Surrogate-model predictions

ML-estimated r2SCAN+rVV10 run on orthorhombic CaTi₂O₄ (001)/tetragonal InPS₄ (100) (remark: this method failed a lab check: work of separation) finished: interface separation energy = 1.86 J/m^2
ML-estimated r2SCAN+rVV10 run on tetragonal TiAl₃ (001)/CaF2-type NiSi₂ (111) finished: interface separation energy = 2.93 J/m^2